Estimates for ideal, clean interfaces

compound & functional & remark & work of separation [J/m²] \\
\hline
P42/mnm TiO2(101) on P63mc BeO(0001)B & ML-predicted r²SCAN+rVV10 & - & 1.42 \\
InBi (001) (P4/nmm) deposited on SrF$_2$ (111) (Fm-3m) & ML-predicted r²SCAN+rVV10 & this method failed a lab check: work of separation & 0.23 \\
Ccce AuSn4(001) on Cmcm CaPtO3(011) & ML-predicted r²SCAN+rVV10 & this method failed a lab check: work of separation & 1.86 \\
Pm-3m VRh3(100) on Fm-3m Ni(100) & ML-predicted r²SCAN+rVV10 & - & 5.16 \\
Ta$_2$B (101) (I4/mcm) deposited on In (110) (I4/mmm) & ML-predicted r²SCAN+rVV10 & - & 2.8 \\
C2/m Pt3Si(110) on Pmmn Cu3Sn(100) & ML-predicted r²SCAN+rVV10 & - & 2.99 \\
O-terminated PtCoO$_2$ (0001) with a Ta (110) overlayer & ML-predicted r²SCAN+rVV10 & this method has passed no lab check, and failed one on pairs that react & 5.25 \\
CaO (100) (Fm-3m) deposited on OsAl$_2$ (001) (I4/mmm) & ML-predicted r²SCAN+rVV10 & - & 0.97 \\